Machine-learning estimates, not calculations

We ran ML-HSE06 on Ga on Mo's site next to Ta on Mo's site in 2H-MoS2 (remark: shallow levels aren't counted) and found that its transition level below conduction band (-2/-3) is 0.47 eV.